A fitted model's guesses for real and hypothetical materials (not simulated directly):

Q: What does ML-r²SCAN give for the (110) surface plane of K2ZnSnTe4 (space group I-42m, No. 121)?
A: The ionization energy is 3.42 eV.

Task: estimate the ML model of a dielectric-dependent hybrid + SOC result for β-Al1.5In0.25Ga0.25O3/β-Al0.75In0.5Ga0.75O3 grown on β-Al0.5Ga1.5O3(001) (remark: this method failed a lab check).
Answer: electron barrier from the first layer into the second -0.88 eV